ML estimates for materials that may not exist (not calculations):

[ML-r2SCAN meta-GGA] glassy Si0.71Ge0.24Y0.05O0.867N0.739 (remark: a learned potential made the glass): static dielectric constant = 7.41
[ML-r2SCAN meta-GGA] glassy (B2O3)0.263(HfO2)0.496(Ta2O5)0.173(Al2O3)0.068 (remark: a learned potential made the glass): static dielectric constant = 11.6
[ML-r2SCAN meta-GGA] amorphous Y54Si35Al11 oxide (remark: a learned potential made the glass): static dielectric constant = 12.0
[ML-r2SCAN meta-GGA] glassy (Al2O3)0.562(BaO)0.438 (remark: a learned potential made the glass): static dielectric constant = 10.2
[ML-r2SCAN meta-GGA] glassy Ba25As41Se22S12 (at.%) (remark: a learned potential made the glass): static dielectric constant = 15.6
[ML-r2SCAN meta-GGA] glassy Si0.38Al0.34Hf0.28O0.732N0.732 (remark: a learned potential made the glass): static dielectric constant = 12.1
[ML-r2SCAN meta-GGA] amorphous Si52Ba33Ti15 oxide (remark: a learned potential made the glass): static dielectric constant = 9.9
[ML-r2SCAN meta-GGA] glassy (SiO2)0.756(BaO)0.207(La2O3)0.036 (remark: a learned potential made the glass): static dielectric constant = 7.6
[ML-r2SCAN meta-GGA] glassy (TiO2)0.913(Nb2O5)0.087 (remark: a learned potential made the glass): static dielectric constant = 31.6
[ML-r2SCAN meta-GGA] amorphous Ta77Al14Ti9 oxide (remark: a learned potential made the glass): static dielectric constant = 17.0
[ML-r2SCAN meta-GGA] glassy (Bi2O3)0.37(TeO2)0.63 (remark: a learned potential made the glass): static dielectric constant = 26.3
[ML-r2SCAN meta-GGA] glassy Si0.85Mg0.15O0.794N0.704 (remark: a learned potential made the glass): static dielectric constant = 7.10
[ML-r2SCAN meta-GGA] glassy Hf0.51Mg0.49O1.194N0.211 (remark: a learned potential made the glass): static dielectric constant = 16.5
[ML-r2SCAN meta-GGA] glassy W43N30Se8H19 (at.%, 1.953 g/cm3) (remark: a learned potential made the glass): static dielectric constant = 14.3
[ML-r2SCAN meta-GGA] glassy (SiO2)0.92(ZrO2)0.08 (remark: a learned potential made the glass): static dielectric constant = 4.30
[ML-r2SCAN meta-GGA] glassy (Ta2O5)0.417(Nb2O5)0.235(ZrO2)0.261(Al2O3)0.087 (remark: a learned potential made the glass): static dielectric constant = 18.5
[ML-r2SCAN meta-GGA] glassy (Bi2O3)0.66(Ta2O5)0.34 (remark: a learned potential made the glass): static dielectric constant = 27.1
[ML-r2SCAN meta-GGA] glassy (ZnO)0.554(WO3)0.316(In2O3)0.13 (remark: a learned potential made the glass): static dielectric constant = 14.1
[ML-r2SCAN meta-GGA] glassy (SnO2)0.473(WO3)0.343(In2O3)0.136(Y2O3)0.047 (remark: a learned potential made the glass): static dielectric constant = 14.4
[ML-r2SCAN meta-GGA] amorphous Ti67Zr13Y13In7 oxide (remark: a learned potential made the glass): static dielectric constant = 27.2
[ML-r2SCAN meta-GGA] glassy W18Se75S7 (at.%) (remark: a learned potential made the glass): static dielectric constant = 10.0
[ML-r2SCAN meta-GGA] glassy (SiO2)0.864(B2O3)0.08(Y2O3)0.057 (remark: a learned potential made the glass): static dielectric constant = 4.77
[ML-r2SCAN meta-GGA] glassy Ir19Sb40Te31S10 (at.%) (remark: a learned potential made the glass): static dielectric constant = 30.8
[ML-r2SCAN meta-GGA] amorphous As18Ge10Se72 (remark: a learned potential made the glass): static dielectric constant = 9.1
[ML-r2SCAN meta-GGA] glassy (TeO2)0.68(HfO2)0.305(Bi2O3)0.015 (remark: a learned potential made the glass): static dielectric constant = 17.7
[ML-r2SCAN meta-GGA] glassy Ti36B43N21 (at.%, 3.254 g/cm3) (remark: a learned potential made the glass): static dielectric constant = 15.2
[ML-r2SCAN meta-GGA] amorphous Si60O40 at 2.467 g/cm³ (remark: a learned potential made the glass): static dielectric constant = 11.2
[ML-r2SCAN meta-GGA] amorphous In46Al29Sn25 oxide (remark: a learned potential made the glass): static dielectric constant = 13.8
[ML-r2SCAN meta-GGA] glassy (TiO2)0.64(ZrO2)0.2(PbO)0.16 (remark: a learned potential made the glass): static dielectric constant = 28.8
[ML-r2SCAN meta-GGA] glassy (SiO2)0.718(Bi2O3)0.167(Ga2O3)0.115 (remark: a learned potential made the glass): static dielectric constant = 8.6
[ML-r2SCAN meta-GGA] glassy Hf18Ag11As18Se53 (at.%) (remark: a learned potential made the glass): static dielectric constant = 18.0
[ML-r2SCAN meta-GGA] glassy (SiO2)0.424(Al2O3)0.219(CaO)0.252(B2O3)0.106 (remark: a learned potential made the glass): static dielectric constant = 6.65